# Neural-network predictions for materials that may not exist

At the ML-r2SCAN+rVV10 level, P3̄1m Ta₂N(0001) on top of P6₃mc ZnO(101̄0) (remark: this method failed a lab check) shows an interface separation energy of 3.23 J/m^2. At the ML-DFT (r2SCAN) level, amorphous Ti41Pb31Hf15Si13 oxynitride with 35% N (remark: a learned potential made the glass) shows a dielectric constant κ (static) of 24.5. According to ML-DFT (r2SCAN), Ba solute in Al at 500 K has a free energy of solute segregation to grain boundaries of -2.25 eV. According to ML-HSE06 + spin-orbit coupling, the Cd₀.₀₆₂₅Mg₀.₉₃₇₅Se₀.₇₅Te₀.₂₅–HgₓZn₁₋ₓTe (x = 0.25) heterointerface grown on Zn₀.₇₅Cd₀.₂₅Te(001) (remark: this method failed a lab check) has a valence band discontinuity ΔEv (positive if higher in Cd₀.₀₆₂₅Mg₀.₉₃₇₅Se₀.₇₅Te₀.₂₅) of -1.22 eV. At the ML-HSE06 on a learned potential's paths level, Cu vacancy diffusion in Cu₆VSb₂O₁₂F₃ in No. 2 (ion charge: 2, path: the easiest) shows a migration energy barrier of 1.17 eV. According to an ML model of a dielectric-dependent hybrid + spin-orbit coupling, the β-AlInₓGa₁₋ₓO₃ (x = 0.25)–β-Al₀.₂₅In₀.₅Ga₁.₂₅O₃ heterointerface grown on β-In₀.₂₅Ga₁.₇₅O₃(010) (remark: this method failed a lab check) has a conduction band discontinuity ΔEc (positive if higher in β-Al₀.₂₅In₀.₅Ga₁.₂₅O₃) of -0.84 eV. At the ML-DFT (r2SCAN) level, VPaP₂O₁₀ in No. 15 shows a static εr of 15.3. At the ML-r2SCAN+rVV10 with HSE06 band edges level, a S dopant on a P site in Mg₂RaP₂ in No. 164 (in the growth environment that most promotes this defect) (remark: further charges may be stable) shows a formation energy with the Fermi level at midgap of -0.13 eV. According to ML-HSE06 + spin-orbit coupling, Si0.125Ge0.875/InP on GaAs(110) (remark: this method failed a lab check) has a conduction band discontinuity ΔEc (positive if higher in InP) of -0.04 eV. At the ML-r2SCAN+rVV10 with HSE06 band edges level, a Tb dopant on a Ca site in CaSrSe₂ in No. 129 (remark: further charges may be stable; 4f levels left out) shows a (+1/0) charge transition level above the VBM of 2.96 eV. At the ML-r2SCAN+rVV10 level, I4/mmm SrO2(001) on R-3m GaGeSe(0001) (remark: this method failed a lab check) shows an interface separation energy of 0.31 J/m^2. According to ML-DFT (r2SCAN), the (10-10) surface of Cu9Ir2Mg in P-3m1 has a surface energy of 1.68 J/m^2. According to ML-r2SCAN and r2SCAN+rVV10, Bi2TeSe2 in R3m has a static εr of 61.0. At the ML-DFT (r2SCAN) level, VSi2 on AlAs(001) shows an areal energy density of the interface of 1.88 J/m^2. According to an ML model of a dielectric-dependent hybrid + spin-orbit coupling, the β-Al₁.₂₅In₀.₂₅Ga₀.₅O₃–β-(AlₓGa₁₋ₓ)₂O₃ (x = 0.375) heterointerface grown on β-Al₁.₂₅Ga₀.₇₅O₃(010) (remark: this method failed a lab check) has a valence band discontinuity ΔEv (positive if higher in β-Al₁.₂₅In₀.₂₅Ga₀.₅O₃) of -0.14 eV. According to ML-DFT (r2SCAN), Bi₂K₃CsO₅ in No. 8 has a K0 of 24.0 GPa. At the ML-hybrid DFT (HSE06) level, amorphous La42Al42Ge16 oxide (remark: a learned potential made the glass) shows an estimated E_gap (incl. tail states) of 5.19 eV. At the ML-DFT (r2SCAN) level, a-Si₀.₅₈Mg₀.₁₅Al₀.₁₄Zr₀.₁₃OxNy (N/(N+O) = 0.34) (remark: a learned potential made the glass) shows a dielectric constant κ (static) of 9.1. At the ML-DFT (r2SCAN) level, Gd3BiO4Cl4 in C2/c shows a shear modulus of elasticity of 32.9 GPa. At the ML-r2SCANh level, Cu2CdSiS4 in Pmn21 shows an ε∞ of 6.06. According to ML-r2SCAN+rVV10, Sb(0001) on Li2O(110) (antifluorite structure) (remark: this method failed a lab check) has a work of interfacial separation per unit area of 0.35 J/m^2. At the ML-DFT (r2SCAN) level, RuMnSc₆Hf₆S₄ in No. 8 shows a bare plasma frequency ωpl of 1.89 eV. At the ML-DFT (r2SCAN) level, Sc₇N₂Te₂ in No. 44 shows an estimated electronic band gap of 0.00 eV. According to ML-DFT (r2SCAN), a film of V₃Zr on Al₂O₃, interfacial oxygen 7 nm⁻² (remark: a learned potential made the glass; this method failed a lab check) has a gate electrode EWF of 3.68 eV. At the ML-r2SCANh level, Sc3InS6 in P-1 (remark: without LO-TO splitting) shows a top zone-centre optical mode of 369 cm⁻¹. At the ML-r2SCAN+rVV10 level, amorphous B45Al34C21 oxynitride with 52% N (remark: a learned potential made the glass) shows a formation energy of -1.73 eV atom⁻¹. At the ML-r2SCAN with HSE06 band edges level, the MoIr/SiGe(001) metal-semiconductor junction (remark: this method failed a lab check) shows an Ec − EF at the interface of 0.74 eV. According to an ML model of the study of adsorption in HSE06 (starting from r2SCAN's structures), a (011) slab of Ni₅Fe in No. 65 has a HCOO adsorption energy (HSE06) of -1.86 eV. According to ML-DFT (r2SCAN), the (20-1) surface of Al5Ge2 in C2/c has a work function of 4.22 eV. At the ML-DFT (r2SCAN) level, Sn₄Sr₄O₁₁ in No. 6 shows a CBM effective mass of 0.47 m_0. At the ML-DFT (r2SCAN) level, FePO₄ in No. 2 shows a high-frequency dielectric constant ε∞ (r2SCAN) of 3.41. According to ML-r2SCAN+U, FrFe(SO4)2 in R-3 has an estimated electronic band gap of 2.60 eV.